compound, symmetry, case, functional, phonon thermal conductivity of the isotopically pure crystal [W/m·K]
Ba3O5Ti, P4/nmm, at T = 300 K, ML-DFT (r2SCAN), 1.6